Formula & Theory & Specific interfacial energy [J m⁻²] \\
\hline
film of VAu$_2$ on indium phosphide (001) & ML-DFT (r2SCAN) & 0.6 \\